# Output of a DFT surrogate for possibly hypothetical materials (not first-principles results)

Calculations on amorphous C94Ti6 at 3.102 g/cm³ with ML-r2SCAN+rVV10 (remark: a learned potential made the glass) yield a formation energy of 0.57 eV per atom.
With ML-r2SCAN+rVV10, we obtain for non-crystalline TeO2-Al2O3-TiO2 (molar ratio 72.3:13:14.7) (remark: a learned potential made the glass) a formation energy of -1.79 eV per atom.
Calculations on non-crystalline TiO2-WO3 (molar ratio 56:44) with ML-r2SCAN+rVV10 (remark: a learned potential made the glass) yield a formation energy of -2.74 eV per atom.
Calculations on non-crystalline Se63As24Ge13 with ML-r2SCAN+rVV10 (remark: a learned potential made the glass) yield a formation energy of -0.10 eV per atom.
With ML-r2SCAN+rVV10, we obtain for amorphous Zr25As8Se67 (remark: a learned potential made the glass) a formation energy of -0.92 eV per atom.
With ML-r2SCAN+rVV10, we obtain for non-crystalline Ga2O3-SnO2-Al2O3 (molar ratio 29.9:50.7:19.4) (remark: a learned potential made the glass) a formation energy of -2.18 eV per atom.
With ML-r2SCAN+rVV10, we obtain for amorphous Al84B16 oxide (remark: a learned potential made the glass) a formation energy of -3.11 eV per atom.
With ML-r2SCAN+rVV10, we obtain for non-crystalline Te85In9Sb6 (remark: a learned potential made the glass) a formation energy of 0.01 eV per atom.
With ML-DFT-r2SCAN, we obtain for a-Zr41Al38Hf21 (remark: a learned potential made the glass) a formation energy of -0.22 eV per atom.
Calculations on a-Ni58Co25Si17 (2.628 g/cm3) with ML-r2SCAN+rVV10 (remark: a learned potential made the glass) yield a formation energy of 0.04 eV per atom.
Calculations on non-crystalline Te88In7S5 with ML-r2SCAN+rVV10 (remark: a learned potential made the glass) yield a formation energy of 0.04 eV per atom.
Calculations on a-Co78P14Zr5B3 with ML-DFT-r2SCAN (remark: a learned potential made the glass) yield a formation energy of -0.11 eV per atom.
With ML-r2SCAN+rVV10, we obtain for non-crystalline Al2O3-SiO2-ZrO2 (molar ratio 58.7:25.4:15.9) (remark: a learned potential made the glass) a formation energy of -3.22 eV per atom.
With ML-DFT-r2SCAN, we obtain for a-Fe78B10Co8C4 (remark: a learned potential made the glass) a formation energy of 0.10 eV per atom.
With ML-r2SCAN+rVV10, we obtain for non-crystalline Te61S28Sb11 (remark: a learned potential made the glass) a formation energy of 0.05 eV per atom.
Calculations on amorphous Si49In32Sn13Ni6 oxide with ML-r2SCAN+rVV10 (remark: a learned potential made the glass) yield a formation energy of -2.36 eV per atom.
With ML-DFT-r2SCAN, we obtain for a-Fe36Co34Zr18B12 (remark: a learned potential made the glass) a formation energy of -0.05 eV per atom.
With ML-r2SCAN+rVV10, we obtain for non-crystalline S41Sb28Se22Bi9 (remark: a learned potential made the glass) a formation energy of -0.19 eV per atom.
Calculations on non-crystalline Hf0.74Al0.26O1.73N0.09 with ML-r2SCAN+rVV10 (remark: a learned potential made the glass) yield a formation energy of -3.50 eV per atom.
With ML-r2SCAN+rVV10, we obtain for amorphous C62Si32N6 at 2.881 g/cm³ (remark: a learned potential made the glass) a formation energy of 0.32 eV per atom.
Calculations on non-crystalline Ga2O3-ZnO-ZrO2 (molar ratio 33.3:58.7:8) with ML-r2SCAN+rVV10 (remark: a learned potential made the glass) yield a formation energy of -1.96 eV per atom.
Calculations on non-crystalline TeO2-ZrO2-Al2O3-HfO2 (molar ratio 49.2:26.8:11.7:12.3) with ML-r2SCAN+rVV10 (remark: a learned potential made the glass) yield a formation energy of -2.40 eV per atom.
Calculations on non-crystalline HfO2-Ta2O5-La2O3 (molar ratio 52.9:26.5:20.6) with ML-r2SCAN+rVV10 (remark: a learned potential made the glass) yield a formation energy of -3.52 eV per atom.
Calculations on amorphous Si32Ge10Se58 with ML-r2SCAN+rVV10 (remark: a learned potential made the glass) yield a formation energy of -0.29 eV per atom.